{"compound": "Ag₂HgGeS₄", "space_group": "I4̄2m", "method": "ML-DFT (r2SCAN)", "largest longitudinal g [mV m/N]": 89}
{"compound": "ZnIn₈Al₆SiP₁₆", "space_group": "P4̄", "method": "ML-DFT (r2SCAN)", "largest longitudinal g [mV m/N]": 4}
{"compound": "CaGe₂As₂", "space_group": "P4₂mc", "method": "ML-r2SCAN+rVV10 and r2SCAN", "largest longitudinal g [mV m/N]": 20}
{"compound": "Ca₃CdS₄", "space_group": "P4̄3m", "method": "ML-DFT (r2SCAN)", "largest longitudinal g [mV m/N]": 199}
{"compound": "FeSi₃N₅", "space_group": "P2₁2₁2₁", "method": "ML-DFT (r2SCAN)", "largest longitudinal g [mV m/N]": 8}
{"compound": "LaSc₃Ag₄S₈", "space_group": "P4̄2₁m", "method": "ML-DFT (r2SCAN)", "largest longitudinal g [mV m/N]": 18}
{"compound": "SbBiCu2O2Se2", "space_group": "P4mm", "method": "ML-DFT (r2SCAN)", "largest longitudinal g [mV m/N]": 36}
{"compound": "LiInS2", "space_group": "Pna21", "method": "ML-DFT (r2SCAN)", "largest longitudinal g [mV m/N]": 104}
{"compound": "K2ZnI4", "space_group": "P21", "method": "ML-r2SCAN+rVV10 and r2SCAN", "largest longitudinal g [mV m/N]": 266}
{"compound": "Cs₂Al₂Ti₃O₁₀", "space_group": "Fdd2", "method": "ML-DFT (r2SCAN)", "largest longitudinal g [mV m/N]": 128}
{"compound": "BeHgSi₂As₄", "space_group": "I4̄", "method": "ML-DFT (r2SCAN)", "largest longitudinal g [mV m/N]": 8}
{"compound": "La₂TlGaS₅", "space_group": "Cmc2₁", "method": "ML-DFT (r2SCAN)", "largest longitudinal g [mV m/N]": 39}
{"compound": "SbPSe", "space_group": "P2₁3", "method": "ML-DFT (r2SCAN)", "largest longitudinal g [mV m/N]": 26}
{"compound": "LaBS₃", "space_group": "Pna2₁", "method": "ML-DFT (r2SCAN)", "largest longitudinal g [mV m/N]": 46}
{"compound": "ordered AgAlTe₀.₅Se₁.₅", "space_group": "C2", "method": "ML-r2SCAN+rVV10 and r2SCAN", "largest longitudinal g [mV m/N]": 77}
{"compound": "Na₃TaSe₂S₂", "space_group": "Cmm2", "method": "ML-DFT (r2SCAN)", "largest longitudinal g [mV m/N]": 145}